1. tetragonal Ga₇Rh₃Ru₅TiY₂ (P4̄m2, No. 115): ML-r²SCAN interband ε2 (5 eV) 8.15
2. monoclinic C₆In₂TiZr₃ (C2/m, No. 12): ML-r²SCAN (remark: probably metallic, and in good metals electrons carry most of the heat) minimum lattice thermal conductivity 1.45 W/(m K)
3. CaY8Bi7Te24 (R3m): ML-r²SCAN density 6.03 g/cm³
4. NaMo(PO4)F2 (P-1): ML-r²SCAN+rVV10 lead of parallel spins over the best other order -4 meV per magnetic atom
5. rhombohedral FrS₂Tm (R3̄m, No. 166): ML-HSE reflectance below the gap 0.136
6. rhombohedral Ir₇Ni₄V₇W₂₂ (R3̄m, No. 166): ML-r²SCAN rms Fermi velocity 2.74 ×10⁵ m/s
7. Ru (0001)/OsB₂ (210) interface: ML-r²SCAN+rVV10 (remark: this method failed a lab check) work of adhesion (at most twice the metal's surface energy) 4.24 J/m²
8. tetragonal Ba₈Mn₄O₁₇ (I4mm, No. 107): ML-r²SCAN r2SCAN gap without the coupling 0.65 eV